Task: estimate the ML-r²SCAN result for a dilute Sc solute in Pt (P63/mmc).
Answer: solution energy relative to the elemental solute -4.23 eV